Surrogate-model predictions for possibly hypothetical materials (not simulated directly):

Task: estimate the ML-r2SCAN result for the Nb-Hf-Ir compound Nb14HfIr [P4/mmm].
Answer: formation energy from the elements -0.11 eV atom⁻¹

Q: What does ML-r2SCAN give for the Ca-Ag compound Ca4Ag3 [R-3m]?
A: The formation energy from the elements is -0.21 eV atom⁻¹.

Task: estimate the ML-r2SCAN result for Ba4Zn12Cu3SiIr2Au2 [P4/mmm].
Answer: formation energy from the elements -0.31 eV atom⁻¹

Q: What does ML-r2SCAN give for Al1 Ba1 C1 Hf1 O1 Sc2 [P1]?
A: The formation energy from the elements is -1.20 eV atom⁻¹.

Task: estimate the ML-optB86b-vdW result for F20 Fr9 Na6 Pt1 Zn1 [P-1].
Answer: formation energy from the elements -2.56 eV atom⁻¹

Task: estimate the ML-r2SCAN result for Sc3Ir3Cu2B (scandium iridium copper boride) [P-62m].
Answer: formation energy from the elements -0.74 eV atom⁻¹

Task: estimate the ML-r²SCAN+rVV10 result for C2H4CdN8O2 [P-1].
Answer: formation energy from the elements -0.15 eV atom⁻¹

Task: estimate the ML-r²SCAN+rVV10 result for Na3RbSnS4 [Fddd].
Answer: formation energy from the elements -1.17 eV atom⁻¹